Surrogate-model predictions

Cr$_{2}$AlC(0001)/CuAu(001) interface / ML-predicted r2SCAN+rVV10 / work of separation 3.94 J/m²
Ni$_{2}$Ge(100)/NdZn(100) interface / ML-predicted r2SCAN+rVV10 / work of separation 3.33 J/m²
P4/mmm CuAu(001) on R-3m RbDyS2(10-11) / ML-predicted r2SCAN+rVV10 (remark: this method failed a lab check: work of separation) / work of separation 1.17 J/m²
Pd(100)/rhombohedral LaAlO$_{3}$(01$\bar{1}$2) interface / ML-predicted r2SCAN+rVV10 (remark: this method failed a lab check: work of separation) / work of separation 1.58 J/m²
V$_{2}$C(110)/RuAl(110) interface / ML-predicted r2SCAN+rVV10 / work of separation 4.85 J/m²
K$_{3}$P(10$\bar{1}$0)/Ba$_{5}$Nb$_{4}$O$_{15}$(0001) interface / ML-predicted r2SCAN+rVV10 / work of separation 1 J/m²
Rh(100)/LaCuO$_{3}$(11$\bar{2}$0) interface / ML-predicted r2SCAN+rVV10 / work of separation 2.91 J/m²
W$_{5}$Si$_{3}$(110)/AlTi$_{4}$N$_{3}$(0001) interface / ML-predicted r2SCAN+rVV10 / work of separation 5.3 J/m²
PdSb$_{2}$(111)/BeO$_{2}$H$_{2}$(101) interface / ML-predicted r2SCAN+rVV10 (remark: this method failed a lab check: work of separation) / work of separation 0.55 J/m²
YSi(010)/Li$_{3}$N(10$\bar{1}$0) interface / ML-predicted r2SCAN+rVV10 (remark: this method failed a lab check: work of separation) / work of separation 1.2 J/m²
SrZn$_{2}$P$_{2}$(0001)/Th$_{2}$N$_{2}$Te(101) interface / ML-predicted r2SCAN+rVV10 / work of separation 1.07 J/m²
BaSiO$_{3}$(001)/MgB$_{4}$(001) interface / ML-predicted r2SCAN+rVV10 / work of separation 1.41 J/m²
VTc(110)/RuO$_{2}$(110) interface / ML-predicted r2SCAN+rVV10 / work of separation 4.39 J/m²
TaAs(103)/CaZn$_{2}$P$_{2}$(0001) interface / ML-predicted r2SCAN+rVV10 (remark: this method failed a lab check: work of separation) / work of separation 0.88 J/m²
P63/mmc Tm(10-10) on P4/nmm CuMnAs(001) / ML-predicted r2SCAN+rVV10 / work of separation 3.31 J/m²
P6/mmm YSi2(10-10) on Fm-3m Al(100) / ML-predicted r2SCAN+rVV10 / work of separation 2.1 J/m²
TiSi$_{2}$(010) (Fddd)/cubic CdS(110) interface / ML-predicted r2SCAN+rVV10 (remark: this method failed a lab check: work of separation) / work of separation 1.16 J/m²
Cu(100)/Zn$_{2}$V$_{2}$O$_{7}$(110) interface / ML-predicted r2SCAN+rVV10 (remark: this method failed a lab check: work of separation) / work of separation 1.15 J/m²
Ti$_{3}$Al(0001)/ScAlN$_{2}$(100) [wurtzite (11-20)] interface / ML-predicted r2SCAN+rVV10 (remark: this method failed a lab check: work of separation) / work of separation 3.17 J/m²
P6222 TaGe2(10-10) on P3221 SiO2(01-11) / ML-predicted r2SCAN+rVV10 (remark: this method failed a lab check: work of separation) / work of separation 2.22 J/m²
PdGa(100)/PrMg(100) interface / ML-predicted r2SCAN+rVV10 / work of separation 2.51 J/m²
Pbcm TlF(001) on R-3m CsICl2(11-20) / ML-predicted r2SCAN+rVV10 / work of separation 0.26 J/m²
P63/mmc Zn(0001) on C2/m Ta2Te3(20-1) / ML-predicted r2SCAN+rVV10 / work of separation 0.52 J/m²
Fd-3m SrPd2(110) on P213 PdGa(110) / ML-predicted r2SCAN+rVV10 / work of separation 2.8 J/m²
hexagonal Co(0001)/MgGeP$_{2}$(110) interface / ML-predicted r2SCAN+rVV10 (remark: this method failed a lab check: work of separation) / work of separation 2.52 J/m²
Ta$_{2}$C(0001)/CaHCl(001) interface / ML-predicted r2SCAN+rVV10 (remark: this method failed a lab check: work of separation) / work of separation 0.41 J/m²
rhombohedral BaSnF6 (11-20) grown on hexagonal MoTe2 (0001) / ML-predicted r2SCAN+rVV10 / work of separation 0.28 J/m²
R-3m YOF(0001) on Pmn21 Cu2CdGeS4(010) / ML-predicted r2SCAN+rVV10 / work of separation 0.39 J/m²
Co$_{2}$AlSi$_{2}$(11$\bar{2}$0)/AlInP$_{2}$(100) [zincblende (110)] interface / ML-predicted r2SCAN+rVV10 (remark: this method failed a lab check: work of separation) / work of separation 1.8 J/m²
ScB$_{2}$(10$\bar{1}$1)/TiW(110) [bcc (110)] interface / ML-predicted r2SCAN+rVV10 / work of separation 4.07 J/m²
P213 FeSi(100) on F-43m GaSb(100) / ML-predicted r2SCAN+rVV10 / work of separation 2.26 J/m²
NdZn(110)/NbAs$_{2}$(20$\bar{1}$) interface / ML-predicted r2SCAN+rVV10 / work of separation 2.44 J/m²